We used a machine-learned model to estimate what the named method would give for every value below; these are not calculations or measurements. Some random noise has been added.

The ML-predicted HSE06 prediction for the pair binding strength (energy by which the neutral pair lies below its separate neutral constituents) of the C_O substitutional defect immediately neighbouring Ta at a site normally held by Ge in GeO2 (P3121) is about 1.7 eV.
When the nearest-neighbour configuration of Ni substituting for Si and a single Re atom replacing Ge in SiGe is treated with ML-predicted HSE06, the defect-pair binding energy (all species neutral, positive for attraction) is 0.7 eV.
The neutral complex binding energy obtained with ML-predicted HSE06 for a pair of adjacent defects in La2O3 comprising a single Ni interstitial and Ru at a site normally held by La is 2.2 eV.
We report the ML-predicted HSE06 neutral complex binding energy for the La_Si substitutional defect in the first coordination shell of the Na_Si substitutional defect in SiGe, ordered as zinc blende (the real alloy is random) as 1.6 eV.
The ML-predicted r2SCAN value of the bulk-to-interface segregation energy for Sb on the Si sublattice at the interface of Zr on Si(111) (remark: an idealized interface) is -1.0 eV.
The ML-predicted HSE06 value of the neutral binding energy (referenced to the two isolated neutral defects, positive if pairing is favoured) for substitutional Hf on the Si site with Mn at an interstitial site as its nearest neighbour in SiGe is 1.2 eV.
The entry for Mn on the Ti sublattice with a single N atom replacing O as its nearest neighbour in TiO2 (P42/mnm) records the ML-predicted HSE06 pair binding energy (energy of the isolated neutral defects minus that of the neutral pair) as 1.53 eV.
Turning to the interface between W(110) and B-ended aluminium diboride-type ScB2(11-21) containing an amount of S equivalent to 0.42 ML (remark: this method has passed no lab check, and failed one on pairs that react), the ML-predicted r2SCAN+rVV10 work of separation (relaxed, with the impurity staying on whichever surface gives the lower energy) amounts to 2.2 J/m2.
If you need the segregation energy (final minus initial energy as the dopant leaves the semiconductor interior for the best interface site) for one Mo atom in an interstitial position located at the Si(111)/Zr2Si boundary (remark: an idealized interface), ML-predicted r2SCAN gives about -2.0 eV.
